Surrogate-model predictions

ML-estimated HSE06 predicts that the titanium-boron pair (Ti_Ga–B_Ga) in gallium(III) nitride (GaN) has a binding energy (positive if they attract) (Fermi level at the conduction band's bottom) of 0.15 eV.
surrogate HSE06 predicts that a vacancy of Ga next to interstitial O in β-Ga2O3 (C2/m) has a binding energy (positive if they attract) (between neutral defects) of 2.35 eV.